Compound & Symmetry & Case & Theory & Defect formation energy (no ionic relaxation) [eV] \\
\hline
ThScSi & I4/mmm, No. 139 & neutral silicon-site vacancy, at the Si-rich extreme & ML-DFT (r2SCAN) & 3.43 \\
As₃N₅ & Cmcm, No. 63 & neutral nitrogen-site vacancy, at the N-rich extreme & ML-DFT (r2SCAN) & 1.23 \\
BaZn₃Bi₂Sb₃Au₃ & P6̄m2, No. 187 & neutral gold-site vacancy, at the Au-rich extreme & ML-DFT (r2SCAN) & 0.77 \\
Mn₃P & Pnma, No. 62 & neutral phosphorus-site vacancy, at the P-rich extreme & ML-DFT (r2SCAN) & 3.25 \\
Ti₄SiGa₂ & Cmcm, No. 63 & neutral gallium-site vacancy, at the Ga-rich extreme & ML-DFT (r2SCAN) & 2.88 \\
RhPO4 & Imma & neutral Rh vacancy, Rh-rich & ML-DFT (r2SCAN) & 5.9 \\
Y₂MnAs₃ & P6/mmm, No. 191 & neutral yttrium-site vacancy, at the Y-rich extreme & ML-DFT (r2SCAN) & 4.82 \\
Li₂Th(PO₄)₂ & C2/c, No. 15 & neutral lithium-site vacancy, at the Li-rich extreme & ML-DFT (r2SCAN) & 6.1 \\
LaPS₂ & P6₃/mmc, No. 194 & neutral phosphorus-site vacancy, at the P-rich extreme & ML-DFT (r2SCAN) & 1.44 \\
CdSe & P63mc & neutral Cd vacancy, Cd-rich & ML-DFT (r2SCAN) & 4.05 \\
Sb₃Te₂S & P3̄m1, No. 164 & neutral sulfur-site vacancy, at the S-rich extreme & ML-r²SCAN+rVV10 & 1.87 \\
Ti₂Ni₉Rh & P4/mmm, No. 123 & neutral rhodium-site vacancy, at the Rh-rich extreme & ML-DFT (r2SCAN) & 1.63 \\
YAl₂Ge₂ & P3̄m1, No. 164 & neutral germanium-site vacancy, at the Ge-rich extreme & ML-DFT (r2SCAN) & 2.17 \\
Ca₆ZnSb₂ & P6̄2m, No. 189 & neutral calcium-site vacancy, at the Ca-rich extreme & ML-r²SCAN+rVV10 & 1.54 \\
Sr₃(YO₃)As & P6₃/mmc, No. 194 & neutral arsenic-site vacancy, at the As-rich extreme & ML-DFT (r2SCAN) & 4.62 \\
Ti6CrPdS12 & I-4m2 & neutral Pd vacancy, Pd-rich & ML-DFT (r2SCAN) & 0.80 \\
Y3Rh4B4Te3 & I4/mmm & neutral Te vacancy, Te-rich & ML-DFT (r2SCAN) & 2.56 \\
In₄As₃N & P4̄3m, No. 215 & neutral indium-site vacancy, at the In-rich extreme & ML-DFT (r2SCAN) & 4.47 \\
Mn7Nb21Sn8 & P63/mmc & neutral Nb vacancy, Nb-rich & ML-DFT (r2SCAN) & 1.64 \\
ZrPC & P4/nmm, No. 129 & neutral carbon-site vacancy, at the C-rich extreme & ML-DFT (r2SCAN) & 0.69 \\
Ba₂BiFeS₅ & Pnma, No. 62 & neutral barium-site vacancy, at the Ba-rich extreme & ML-r²SCAN+rVV10 & 7.8 \\
RhPt₆Zn₅ & Cmmm, No. 65 & neutral zinc-site vacancy, at the Zn-rich extreme & ML-DFT (r2SCAN) & 2.08 \\
Mg5O4S & Immm & neutral O vacancy, O-rich & ML-DFT (r2SCAN) & 6.9 \\
CaZnPd & P63/mmc & neutral Pd vacancy, Pd-rich & ML-DFT (r2SCAN) & 1.74 \\